Surrogate-model predictions

With ML-predicted r2SCAN+rVV10, we obtain for P63/mmc VP(10-10) on I4/m Hf5Te4(110) a work of separation of 1.2 J/m².

With ML-predicted r2SCAN+rVV10, we obtain for a hexagonal Re(10-11)/cubic CdF2(111) junction (remark: this method failed a lab check: work of separation) a work of separation of 1.31 J/m².

With ML-predicted r2SCAN+rVV10, we obtain for an orthorhombic BaPd(010)/tetragonal Hf3Si2(100) junction a work of separation of 1.79 J/m².

With ML-predicted r2SCAN+rVV10, we obtain for a hexagonal C(0001)/tetragonal SmSF(001) junction (remark: this method failed a lab check: work of separation) a work of separation of 0.26 J/m².

Calculations on a hexagonal Ti(0001)/Mn5Si3-type Y5Si3(0001) junction with ML-predicted r2SCAN+rVV10 yield a work of separation of 3.03 J/m².

Calculations on P31c Si3N4(10-10) on Cmc21 Ag5SbS4(010) with ML-predicted r2SCAN+rVV10 yield a work of separation of 1.12 J/m².

Calculations on an orthorhombic ZrSi(010)/fcc Pd(111) junction with ML-predicted r2SCAN+rVV10 yield a work of separation of 4.07 J/m².

Calculations on a tetragonal SrNb4O6(001)/NaTl-type LiGa(100) junction with ML-predicted r2SCAN+rVV10 yield a work of separation of 1.63 J/m².

Calculations on a rhombohedral BaNiF6(11-20)/tetragonal MgH2(100) junction with ML-predicted r2SCAN+rVV10 yield a work of separation of 1.22 J/m².

With ML-predicted r2SCAN+rVV10, we obtain for Pm-3m TlBr(100) on P-4m2 Si3Ge(112) [diamond structure (110)] a work of separation of 0.36 J/m².

With ML-predicted r2SCAN+rVV10, we obtain for P63/mmc Pt2Si3(0001) on Pmn21 Cu2CdSiSe4(010) (remark: this method failed a lab check: work of separation) a work of separation of 1.23 J/m².

Calculations on a tetragonal ZrSiS(001)/bcc Cr(100) junction with ML-predicted r2SCAN+rVV10 yield a work of separation of 1.46 J/m².